Task: estimate the ML-r2SCAN+rVV10 result for a rhombohedral RbErO₂(10-14)/orthorhombic Pd₃Te₂(010) junction (remark: this method failed a lab check).
Answer: ideal work of separation 0.88 J/m^2

Q: What does ML-r2SCAN+rVV10 give for BaRh₄Sb₁₂(301) in Im-3, no. 204?
A: The γ_surf is 0.99 J/m^2.

Task: estimate the ML-r2SCAN+U and HSE06 result for Y₃TiO₆ in R-3, no. 148.
Answer: static dielectric constant 13.4

Task: estimate the ML-HSE06 with spin–orbit coupling result for the In₀.₇₅Ga₀.₂₅As₀.₁₈₇₅P₀.₈₁₂₅/In₀.₈₁₂₅Al₀.₀₆₂₅Ga₀.₁₂₅As₀.₅P₀.₅ heterojunction on a (001) InP substrate (remark: this method failed a lab check).
Answer: conduction band offset ΔE_c (positive if lower in In₀.₇₅Ga₀.₂₅As₀.₁₈₇₅P₀.₈₁₂₅) -0.10 eV

Q: What does ML-r2SCAN+rVV10 give for melt-quenched amorphous Al₂O₃–BaO–SiO₂–SrO (27.4 mol% Al₂O₃, 51 mol% BaO, 15.3 mol% SiO₂, 6.4 mol% SrO) (remark: a learned potential made the glass)?
A: The formation energy is -3.23 eV per atom.

Q: What does ML-r2SCAN+rVV10 with HSE06 band edges give for a rhombohedral LaAlO₃(01-12)/tetragonal CuInS₂(101) heterostructure?
A: The valence band offset ΔE_v (positive if lower in CuInS₂) is -1.76 eV.

Q: What does an ML model of the study of a defect (r2SCAN+rVV10, against HSE06's band edges) give for Ge on As's site in Sb3AsS6 in Pmc21 (remark: further charges may be stable)?
A: The defect formation enthalpy at mid-gap E_F under the growth conditions most favourable to the defect is 0.47 eV.

Q: What does ML-r2SCAN give for Sr₂Ca₃C₃P₂ in Pnma, no. 62?
A: The shear modulus G is 31.3 GPa.

Task: estimate the ML-HSE06 result for Rh on N's site in H31C32SN11 in Pc (remark: further charges may be stable).
Answer: trap level E_t − E_v (-1/0) 2.53 eV

Q: What does ML-r2SCAN give for Mg2GaAlSe5 in P21 (at 300 K)?
A: The isotopically pure lattice thermal conductivity is 5.1 W/m-K.

Task: estimate the ML-r2SCAN result for Y4NiS3 in R3.
Answer: intraband plasma frequency 1.46 eV

Q: What does ML-HSE06 give for Ba₄SrYClO₇ in P4/nmm, no. 129?
A: The predicted band gap is 3.21 eV.

Q: What does an ML model of the study of a defect (r2SCAN, against HSE06's band edges) give for the H interstitial in Cu₂In₂SeS₃ in C2, no. 5 (remark: further charges may be stable)?
A: The defect formation enthalpy at mid-gap E_F under the growth conditions most favourable to the defect is 1.36 eV.

Task: estimate the ML-HSE06 result for Sr₅Al₂Si₂Cl₂O₁₁ in C2/c, no. 15.
Answer: predicted band gap 6.18 eV

Task: estimate the ML-r2SCAN result for Nb₆Pd₁₃Au₄ in Im-3m, no. 229.
Answer: shear modulus G 65 GPa

Q: What does ML-r2SCAN give for Ag₂C₂SeSN₂ in Pnnm, no. 58?
A: The m_h* is 1.25 m0.

Task: estimate the ML-r2SCAN result for Er₄Ni₂InGe₄(010) in C2/m, no. 12.
Answer: γ_surf 1.44 J/m^2

Q: What does ML-r2SCAN with HSE06's shift give for amorphous La86K14 oxide (remark: a learned potential made the glass; this method failed a lab check)?
A: The predicted Tauc band gap is 4.68 eV.

Task: estimate the ML-r2SCAN result for Hf₃Cu₆Sn₂Ge in Pbcn, no. 60.
Answer: predicted band gap 0.00 eV

Q: What does ML-r2SCAN+rVV10 give for melt-quenched amorphous Si₂₅As₇Te₅₃S₁₅ (at.%) (remark: a learned potential made the glass)?
A: The Young's modulus is 15.4 GPa.

Task: estimate the ML-r2SCAN+rVV10 with HSE06 band edges result for Pm-3m Ti3AlC(100) on P63mc CdBr2(0001) [4H polytype] (remark: this method failed a lab check).
Answer: Schottky barrier to the conduction band 0.08 eV

Task: estimate the ML-r2SCAN+rVV10 result for C₂₈H₂₈Br₂NiO₂S₄ in P-1, no. 2.
Answer: m_h* 13.9 m0

Task: estimate the ML model of a dielectric-dependent hybrid with spin–orbit coupling result for β-Al0.75Ga1.25O3/β-Al1.5In0.25Ga0.25O3 on β-Ga2O3(010) (remark: this method failed a lab check).
Answer: conduction band offset ΔE_c (positive if lower in β-Al₀.₇₅Ga₁.₂₅O₃) 0.19 eV

Q: What does ML-r2SCAN+rVV10 give for the (001) surface of PaSn2N in P4/nmm?
A: The E_vac − E_F is 4.49 eV.